Learned estimates of DFT results for known or invented materials (not simulated directly)

Sr$_{7}$GaTe$_{3}$S$_{6}$ (P6$_{3}$mc) | ML-r²SCAN+rVV10 (remark: without LO-TO splitting) | maximum zone-center phonon frequency (no LO-TO splitting): 324 1/cm
Cu$_{2}$WO$_{6}$ (P1) | ML-r2SCAN | optical dielectric constant: 10.0